# Neural-network predictions for known or invented materials (not calculations)

We ran ML-r²SCAN+rVV10 on the Pbam Ca2SnO4(111)/Pm-3m BaSnO3(110) interface (remark: this method failed a lab check) and found that its ideal work of separation is 1.51 J/m². When amorphous Nb59Sn26W15 oxide is calculated with ML-r²SCAN+rVV10 (remark: a learned potential made the glass), the energy of formation from the elements is -2.48 eV/atom. When Sc2Be3Cu4Ag3 (P4mm) is calculated with ML-r²SCAN, the predicted E_gap is 0.00 eV. When the P6/mmm YSi2(10-11)/C2/c Ta2O5(110) interface is calculated with ML-r²SCAN+rVV10 (remark: this method failed a lab check), the ideal work of separation is 1.05 J/m². When Ac6Ga3C5N13 (P21/c) is calculated with ML-HSE, the formation energy is -0.84 eV/atom. We ran ML-r²SCAN on a (0 0 1)-oriented surface of beryllium titanium nitride BeTiN2 (P21/c, no. 14) and found that its ionization potential (IP) is 5.69 eV. We ran ML-r²SCAN on the calcium neptunium nitride Ca2NpN3 (Immm, no. 71) and found that its hole mass is 1.87 m_e. We ran ML-r²SCAN on Ga0.2Si0.29Te0.26Se0.25 glass (remark: a learned potential made the glass) and found that its static dielectric constant is 11.4.